ML-r2SCAN gives amorphous Se97Ta3 oxide (remark: a learned potential made the glass) an estimated bandgap energy with band tails included of 2.98 eV.
ML-HSE06 predicts that non-crystalline Si$_5$As$_{10}$Se$_{54}$S$_{31}$ (at.%) (remark: a learned potential made the glass) has an estimated gap without tail states of 2.51 eV.
ML-r2SCAN gives amorphous Si48Y44Al8 oxynitride with 30% N (remark: a learned potential made the glass) an estimated bandgap energy with band tails included of 3.55 eV.
ML-HSE06 predicts that amorphous La57Sb23Y20 oxide (remark: a learned potential made the glass) has an estimated bandgap energy with band tails included of 4.52 eV.
ML-r2SCAN gives non-crystalline GeO$_2$–MgO–SrO (82 mol% GeO$_2$, 14 mol% MgO, 4 mol% SrO) (remark: a learned potential made the glass) an estimated bandgap energy with band tails included of 3.45 eV.
ML-HSE06 gives non-crystalline Ge$_{19}$Si$_3$As$_{12}$Se$_{66}$ (at.%) (remark: a learned potential made the glass) an estimated gap without tail states of 2.38 eV.
ML-HSE06 gives non-crystalline (SiO$_2$)$_{0.742}$(Al$_2$O$_3$)$_{0.17}$(Ta$_2$O$_5$)$_{0.088}$ (remark: a learned potential made the glass) an estimated bandgap energy with band tails included of 5.09 eV.
ML-r2SCAN predicts that non-crystalline Si$_{0.88}$Ta$_{0.12}$O$_{1.66}$N$_{0.27}$ (remark: a learned potential made the glass) has an estimated bandgap energy with band tails included of 2.87 eV.